Predictions of a model fitted to DFT (not first-principles results):

## intermetallic LiAuAl2 (F-43m)
ML-r2SCAN meta-GGA results
average sound speed v_avg: 2.66 km s⁻¹

## Mo2CrS6 (C2/m)
ML-r²SCAN+rVV10 results
average sound speed v_avg: 2.80 km s⁻¹

## V2Ni9PtRh2W (P4/mmm)
ML-r2SCAN meta-GGA results
average sound speed v_avg: 3.50 km s⁻¹

## Ag4SiP8 (I41/a)
ML-r2SCAN meta-GGA results
average sound speed v_avg: 3.19 km s⁻¹

## RaMnOS (P21/m)
ML-r2SCAN meta-GGA results
average sound speed v_avg: 2.13 km s⁻¹

## strontium bismuth oxide SrBi2O4 (Pnc2)
ML-r²SCAN+rVV10 results
average sound speed v_avg: 1.90 km s⁻¹

## BaAgMgLaSe4 (C2)
ML-r²SCAN+rVV10 results
average sound speed v_avg: 2.21 km s⁻¹

## DyY3Mg4 (Cmmm)
ML-r2SCAN meta-GGA results
average sound speed v_avg: 2.83 km s⁻¹

## intermetallic K3TbBi2 (P-3m1)
ML-r2SCAN meta-GGA results
average sound speed v_avg: 1.59 km s⁻¹

## intermetallic Ca3AlIn (Fmmm)
ML-r2SCAN meta-GGA results
average sound speed v_avg: 2.74 km s⁻¹

## lanthanum magnesium cobalt oxide LaMg2CoO5 (I4/mcm)
ML-r²SCAN+U results
average sound speed v_avg: 4.24 km s⁻¹

## intermetallic Ta2V3Al (P63/mmc)
ML-r2SCAN meta-GGA results
average sound speed v_avg: 2.80 km s⁻¹